# ML estimates for real and hypothetical materials

Q: What does ML-HSE06+D3 give for At1 Er1 O1 in No. 129?
A: The enthalpy of formation is -2.86 eV atom⁻¹.

Q: What does ML-HSE06 + SOC give for the InxGa1−xAs (x = 0.5)/GaAs1−xPx (x = 0.375) heterojunction, coherently strained to (110)-oriented ZnSe (remark: this method failed a lab check)?
A: The band offset VBM(first layer) − VBM(second layer) is 0.35 eV.